C₂₈H₂₈S₂O₈ [P-1]
functional: ML-r²SCAN+rVV10 shifted to the HSE06 gap
long-wavelength refractive index: 1.77

FrAg₂TaTe₄ [I-42m]
functional: ML-r²SCAN+rVV10 shifted to the HSE06 gap
long-wavelength refractive index: 2.68

Mg₂Al₂Te₅ [P-3m1]
functional: ML-r²SCAN+rVV10 shifted to the HSE06 gap
long-wavelength refractive index: 2.71

LiLa₄MnS₈ [Cmmm]
functional: ML-r²SCAN shifted to the HSE06 gap
long-wavelength refractive index: 2.70

Ca(H2SO4)2(HSO4)2 [P-1]
functional: ML-r²SCAN+rVV10 shifted to the HSE06 gap
long-wavelength refractive index: 1.537

K₃PdIn₃O₈ [R-3m]
functional: ML-r²SCAN shifted to the HSE06 gap
long-wavelength refractive index: 1.96

Ca2Al2SiO7 [P21]
functional: ML-r²SCAN shifted to the HSE06 gap
long-wavelength refractive index: 1.65

double perovskite Ba₂LuTaO₆
functional: ML-r²SCAN shifted to the HSE06 gap
long-wavelength refractive index: 2.02

SiAg₆SF₁₄ [P2₁/c]
functional: ML-r²SCAN shifted to the HSE06 gap
long-wavelength refractive index: 1.75

Np(SeO₃)₂ [P2₁/c]
functional: ML-r²SCAN shifted to the HSE06 gap
long-wavelength refractive index: 1.93

C₁₉H₁₆O₃ [P-1]
functional: ML-r²SCAN+rVV10 shifted to the HSE06 gap
long-wavelength refractive index: 1.81

C6H18Cl2O6P2Pd [Cc]
functional: ML-r²SCAN+rVV10 shifted to the HSE06 gap
long-wavelength refractive index: 1.65